Gd3Au5O12 (space group C2/c, no. 15)
functional: ML-r²SCAN
conduction-band effective mass: 2.59 m0

CsLuBeTe3 (space group Cmcm, no. 63)
functional: ML-r²SCAN
high-frequency dielectric constant ε∞ (r2SCAN): 5.89

TiPdGe on Si(111)
functional: ML-r2SCAN with HSE06 band edges
remark: this method failed a lab check
φBn: 0.43 eV

cubic Ba2MgWO6(110) on top of hexagonal AlN(10-10)
functional: ML-r2SCAN+rVV10 with HSE06 band edges
barrier height for holes going from Ba2MgWO6 to AlN: -1.45 eV

Sc2Zn3Ag10Pd5 (space group F-43m, no. 216)
functional: ML-r²SCAN
bulk modulus: 119 GPa

ZrO2–Ag3Sn interface
functional: ML-r²SCAN
remark: a learned potential made the glass; this method failed a lab check
effective gate work function φm,eff: 4.19 eV

Si–Mg–La–O–N glass (29.6 at.% Si, 10 at.% Mg, 2.1 at.% La, 30.3 at.% O and 28 at.% N)
functional: ML-r2SCAN+rVV10
remark: a learned potential made the glass
elastic modulus: 146 GPa

K9Al2GaP6 (space group P2_1/c, no. 14)
functional: ML-r²SCAN
E_f: -0.62 eV atom⁻¹